A fitted model's guesses for known or invented materials:

Task: estimate the ML-r²SCAN with HSE06 band edges result for Zr on Y's site in YF3 [P63/m] (in the growth that favours it most) (remark: further charges may be stable).
Answer: formation energy (EF = Eg/2) -1.42 eV

Q: What does ML-r²SCAN with HSE06 band edges give for Sb on Al's site in GaAl3As4 [P-43m] (in the growth that favours it most) (remark: further charges may be stable)?
A: The formation energy (EF = Eg/2) is 1.44 eV.

Q: What does ML-r²SCAN+rVV10 with HSE06 band edges give for a vanadium dopant on a Mg site in monoclinic MgZnSe2 [Cm] (in the growth that favours it most) (remark: further charges may be stable)?
A: The formation energy (EF = Eg/2) is 0.98 eV.

Task: estimate the ML-r²SCAN+rVV10 with HSE06 band edges result for a N_S center in orthorhombic HfS3 [Cmcm] (in the growth that favours it most) (remark: further charges may be stable).
Answer: formation energy (EF = Eg/2) 2.61 eV

Q: What does an ML model of the study of a defect (r²SCAN, against HSE06's band edges) give for an Au_S center in tetragonal Ga2S3 [I-42d] (remark: further charges may be stable)?
A: The defect formation energy E_f (EF at midgap, most favorable chemical potentials) is 1.46 eV.

Task: estimate the ML-r²SCAN with HSE06 band edges result for a F_O center in orthorhombic LaOS [Cmce] (in the growth that favours it most) (remark: further charges may be stable).
Answer: formation energy (EF = Eg/2) 0.98 eV

Task: estimate the ML-r²SCAN with HSE06 band edges result for a Ge_O center in monoclinic Ca2Ti3O8 [C2/m] (in the growth that favours it most) (remark: further charges may be stable).
Answer: formation energy (EF = Eg/2) 1.03 eV

Task: estimate the ML model of the study of a defect (r²SCAN, against HSE06's band edges, with one trapped carrier's self-interaction removed) result for a K_Ba center in orthorhombic Ba3SnO4 [Pmn2_1] (remark: further charges may be stable).
Answer: defect formation energy E_f (EF at midgap, most favorable chemical potentials) -0.17 eV

Task: estimate the ML-r²SCAN with HSE06 band edges result for a N_C center in monoclinic Y4C7 [P2_1/c] (in the growth that favours it most) (remark: further charges may be stable).
Answer: formation energy (EF = Eg/2) -0.71 eV

Task: estimate the ML-r²SCAN with HSE06 band edges result for Sc vacancy in BaCuScTe3 [Cmcm] (in the growth that favours it most) (remark: further charges may be stable).
Answer: formation energy (EF = Eg/2) 0.84 eV

Q: What does ML-r²SCAN with HSE06 band edges give for a F_H center in monoclinic Al3H4F5 [C2/c] (in the growth that favours it most) (remark: further charges may be stable)?
A: The formation energy (EF = Eg/2) is 1.17 eV.

Task: estimate the ML-r²SCAN with HSE06 band edges result for a H_i center in orthorhombic La3InO6 [Cmc2_1] (in the growth that favours it most) (remark: further charges may be stable).
Answer: formation energy (EF = Eg/2) 0.17 eV

Q: What does ML-r²SCAN+rVV10 with HSE06 band edges give for a Se_Al center in tetragonal CuAlSe2 [I-42d] (in the growth that favours it most) (remark: further charges may be stable)?
A: The formation energy (EF = Eg/2) is 1.53 eV.

Q: What does ML-r²SCAN with HSE06 band edges give for Mg on Na's site in NaHf2(AsO4)3 [R-3c] (in the growth that favours it most) (remark: further charges may be stable)?
A: The formation energy (EF = Eg/2) is 1.26 eV.

Q: What does ML-r²SCAN+rVV10 with HSE06 band edges give for a Be_Ga center in rhombohedral BeGa2Se2S2 [R-3m] (in the growth that favours it most) (remark: further charges may be stable)?
A: The formation energy (EF = Eg/2) is 0.23 eV.

Q: What does ML-r²SCAN with HSE06 band edges give for Li on Sr's site in Sr3B3Ge2SbO14 [P321] (in the growth that favours it most) (remark: further charges may be stable)?
A: The formation energy (EF = Eg/2) is 1.10 eV.